# Learned estimates of DFT results (not calculations)

Calculations on NF3 (#198) with ML-DFT-r2SCAN yield a ΔEf of -0.53 eV/atom.